Learned estimates of DFT results

At the ML-r2SCAN+rVV10 level, the (Sn_Nb + Nb_Sn) defect complex in Sn2Nb2O7 in No. 2 (charge: 0) shows an energy to exchange two nearby atoms of 2.27 eV.
According to ML-r2SCAN+rVV10, the (Cr_Ti + Ti_Cr) defect complex in NaCr2TiSe6 in No. 164 (charge: 0) has an energy to exchange two nearby atoms of -0.02 eV.
At the ML-r²SCAN level, the (Li_Mn + Mn_Li) defect complex in LiMn6O12 in No. 1 (charge: 0) shows an energy to exchange two nearby atoms of 1.07 eV.
At the ML-r²SCAN level, the (Rh_Si + Si_Rh) defect complex in Y3Rh4Si12 in No. 64 (charge: 0) shows an energy to exchange two nearby atoms of 1.43 eV.
According to ML-r²SCAN, the (Pt_Fe + Fe_Pt) defect complex in Fe3Pt5Si in No. 123 (charge: 0) has an energy to exchange two nearby atoms of 0.66 eV.
According to ML-r²SCAN, the (Ti_Zr + Zr_Ti) defect complex in Zr3TiN in No. 12 (charge: 0) has an energy to exchange two nearby atoms of 0.28 eV.
At the ML-r²SCAN level, Au and Zn on each other's sites in Zn2Au2O3 in R-3m (charge: 0) shows an energy to exchange two nearby atoms of 1.65 eV.
According to ML-r²SCAN, the (C_In + In_C) defect complex in In2C in No. 10 (charge: 0) has an energy to exchange two nearby atoms of 4.09 eV.
According to ML-r2SCAN+rVV10, one selenium and one vanadium atom with their lattice sites swapped in V6CoAu2Se4S8 in No. 9 (charge: 0) has an energy to exchange two nearby atoms of 3.92 eV.
According to ML-r²SCAN, the (Ba_Au + Au_Ba) defect complex in BaPtAuZn2 in No. 107 (charge: 0) has an energy to exchange two nearby atoms of 3.55 eV.
At the ML-r²SCAN level, V and O on each other's sites in Ti8OV7 in Fm-3m (charge: 0) shows an energy to exchange two nearby atoms of 2.38 eV.
According to ML-r2SCAN+rVV10, the (In_Te + Te_In) defect complex in In(TeO3)Cl in No. 14 (charge: 0) has an energy to exchange two nearby atoms of 2.38 eV.
At the ML-r²SCAN level, the (Ga_Pd + Pd_Ga) defect complex in SrPd2Ga in No. 62 (charge: 0) shows an energy to exchange two nearby atoms of 1.01 eV.
At the ML-r²SCAN level, the (Cd_Si + Si_Cd) defect complex in CdSiAsP in No. 24 (charge: 0) shows an energy to exchange two nearby atoms of 1.84 eV.
At the ML-r²SCAN level, Sr and Ge on each other's sites in Sr9ZrGeO13 in P212121 (charge: 0) shows an energy to exchange two nearby atoms of 3.40 eV.
At the ML-r²SCAN level, the (Zn_Sn + Sn_Zn) defect complex in ZnSnSbP in No. 9 (charge: 0) shows an energy to exchange two nearby atoms of 0.65 eV.